A fitted model's guesses for possibly hypothetical materials (not first-principles results).

* La2SnS in P4/mmm, neutral S vacancy: ML-r2SCAN+rVV10 total magnetic moment change ΔM upon vacancy formation 0.003 μB
* BaNaTa4Ru2NO15 in P4mm: ML-r2SCAN meta-GGA electron polaron effective mass 0.90 m₀
* In2Mg2S5 in P-3m1: ML-r2SCAN+rVV10 and r2SCAN highest polar LO phonon frequency 421 cm⁻¹
* InPdPtTe3 in Cmcm: ML-r2SCAN+rVV10 reflectivity at 633 nm 58.1 %
* AuKTe in Pmma, (011) face: ML-r2SCAN+rVV10 average surface stress (fxx + fyy)/2 (positive in tension) 0.14 N/m
* O9H5N3Ga in P-1: ML-r2SCAN with spin–orbit coupling conduction-band spin splitting 0.0 meV
* Hf2Al2Ca2O9 in Pbcn, Sn-for-Hf substitution (Sn(Hf)), in the growth that favours it most: ML-r2SCAN with HSE06 band edges (remark: further charges may be stable) formation energy at the VBM for charge state +2 -0.82 eV
* VFeRuPt in Pmmm: ML-r2SCAN meta-GGA visible light transmittance of a 10 nm film 9.0 %